In contrast, BaAgSb2 has an ML-estimated Debye temperature of 268 kelvin.
YB2S3 / ML-estimated θ_D / 421 K
Per our discussion, Gd4Ga2Cl3 has an ML-estimated Debye temperature θ_D of 260 K.
Right, the ML-estimated Debye temperature of TiAsRu2 is 399 K.